Machine-learning estimates, not calculations

Crystal; Method; Remark; Work of separation [J/m²]
Al(110) [Fm-3m]/PtGe(001) [Pnma]; ML-estimated r2SCAN+rVV10; -; 2.21
I4/mmm NbPd3(001) on Pnma CuSbS2(001); ML-estimated r2SCAN+rVV10; this method failed a lab check: work of separation; 2.36
ZrAl3(001) [I4/mmm]/AgGaS2(101) [I-42d]; ML-estimated r2SCAN+rVV10; this method failed a lab check: work of separation; 1.74
I4/mmm In(101) on F-43m BAs(111)B; ML-estimated r2SCAN+rVV10; this method failed a lab check: work of separation; 1.51